DyCrB4 (Pbam), Dy migration by the interstitial mechanism, path: the easiest by ML-r2SCAN on a learned potential's paths → migration energy 1.49 eV
amorphous Ta46Al42Nb12 oxide by ML-r2SCAN+rVV10 (remark: a learned potential made the glass) → density (d) 5.79 g/cc
Mn(CO3)2 (P21/c) by ML-r2SCAN+U → estimated E_gap 1.78 eV
BeZnP4 (P43) by ML-r2SCAN (remark: without LO-TO splitting) → highest-frequency Γ mode without LO–TO splitting 582 1/cm
VCo3P2 (P42/mcm) by ML-r2SCAN+rVV10 → estimated E_gap 0.00 eV
tetragonal Cs2Se (P42/mnm, tetragonal), Cs interstitial migration, ion charge: 2, path: the easiest by ML-r2SCAN on a learned potential's paths → migration energy 0.13 eV
Mg (0001)–monolayer α-In2Se3 (octahedral In down) interface by ML-r2SCAN+rVV10 with HSE06 band edges (remark: this method failed a lab check) → Schottky barrier to the conduction band -0.30 eV
Ba2HfS4 (001)/Mg2NF (001) heterojunction by ML-r2SCAN+rVV10 with HSE06 band edges → VBO (Ba2HfS4 relative to Mg2NF) -0.24 eV
LaSb (100) on top of Li2AgSb (110), lattice match 2 by ML-r2SCAN+rVV10 with HSE06 band edges (remark: this method failed a lab check) → Schottky barrier to the conduction band 0.98 eV
TaWMn4 (F-43m), W and Ta on each other's sites, charge: 0 by ML-r2SCAN → close anti-site pair energy 0.05 eV
a-Bi0.72B0.28O0.6N0.6 by ML-r2SCAN (remark: a learned potential made the glass) → static relative permittivity ε_r 24.8
hexagonal La2CS(10-10) surface (P63/mmc, hexagonal) by ML-r2SCAN → ionisation energy 3.45 eV
orthorhombic Zn5Ga5SbAs4S5 (Pmm2, orthorhombic), S-on-Ga antisite by ML-r2SCAN+rVV10 with HSE06 band edges (remark: further charges may be stable) → ε(+1/0) − E_v 0.21 eV
Re3Ru on amorphous HfSiO4 by ML-r2SCAN (remark: a learned potential made the glass; this method failed a lab check) → effective metal work function 4.45 eV
amorphous Sn53B28Mg19 by ML-r2SCAN (remark: a learned potential made the glass) → formation energy per atom 0.15 eV atom⁻¹
a-Nb2O5–Al2O3 (94 mol% Nb2O5, 6 mol% Al2O3) by ML-r2SCAN (remark: a learned potential made the glass) → static relative permittivity ε_r 22.4
LaPt on a-Al2O3, interfacial oxygen 2 nm⁻² by ML-r2SCAN (remark: a learned potential made the glass) → work of adhesion W_ad for rigid separation 2.67 J/m²
cubic Rb3NbO4 (P-43n, cubic) by ML-r2SCAN → conduction-band effective mass 0.56 mₑ
tetragonal Li2MnF4 (P4122, tetragonal) by ML-r2SCAN+U → hole mass 20.0 mₑ
tetragonal BaNd2ZnO5(310) surface (I4/mcm, tetragonal) by ML-r2SCAN+rVV10 (remark: 4f levels left out) → ionisation energy 4.62 eV
amorphous Si45Sc30Ti25 oxynitride with 39% N by an ML model of a learned potential → mass per unit volume 3.42 g/cc
orthorhombic HoIn6Ga6 (Immm, orthorhombic) by ML-r2SCAN (remark: 4f levels left out) → estimated E_gap 0.00 eV
a-SnO2–In2O3–TeO2 (73.7 mol% SnO2, 11.7 mol% In2O3, 14.5 mol% TeO2) by ML-r2SCAN+rVV10 (remark: a learned potential made the glass) → modulus of elasticity 111 GPa
rhombohedral Ni3BBrO8 (R-3m, rhombohedral) by ML-r2SCAN+U → conduction-band effective mass 1.16 mₑ